Values estimated by a neural network:

Ac2BiSe (Pmmn) by ML-DFT-r2SCAN → atomization energy per atom 4.72 eV atom⁻¹